Estimates, from a fitted model

Table. ML-estimated band-gap energy [eV].
CuBr1.98Zn0.02: 1.6
Bi2S2.76Se0.24: 1.1
K3Al3Ag2Sn3Se13: 1.9
Mo0.94As0.06OF4: 3.0
CuInS0.57Se1.43: 1.1
Mg2Te2O7: 3.6
Na3MoW2ClO10: 3.8
BaMg2TeZn12Se14: 2.6